Estimates, from a fitted model

Columns: ML-estimated coefficient of thermal expansion [10⁻⁶/K]; ML-estimated shear modulus [gigapascals]; ML-estimated formation enthalpy [eV/atom]
ZrBi2TeO4 = 14 39 -1.91
rhombohedral Mg₀.₉₄Ti₀.₈₅Ni₀.₁₅O₂ (#166) = 11 90 -2.93
Zr₄.₇₅Ti₀.₂₅Ge₃ = 10 78 -0.89
ordered Sc₁.₅Al₀.₅N = 10 100 -1.60
Pd₀.₂Cu₀.₈Co₂O₄ = 10 55 -1.17
FeSbSe = 11 90 -0.28
Al0.5In0.5N = 4.5 90 -0.83
Cu₁₈Ge₁₇Na₂ = 17 42 -0.05